Crystal	Symmetry	Method	Real relative permittivity (n² − k²) at 633 nm
CrCuB2Mo4W6	P4mm	ML-DFT (r2SCAN)	1
orthorhombic SrCa2LaMg2Ir2	Cmcm	ML-r2SCAN+rVV10	-3